Formula	Method	Remark	Rigid work of separation [J m-2]
Ni3Pd gate electrode on amorphous Al2O3	ML-DFT-r2SCAN	a learned potential made the glass	1.36
largely disordered AgTa on amorphous HfO2	ML-DFT-r2SCAN	a learned potential made the glass	2.12
crystalline Hf3Nb on amorphous Al2O3 with 7 O/nm² between them	ML-DFT-r2SCAN	a learned potential made the glass	2.32
crystalline Nb3Mo on amorphous Al2O3 with 4.5 O/nm² between them	ML-DFT-r2SCAN	a learned potential made the glass	2.18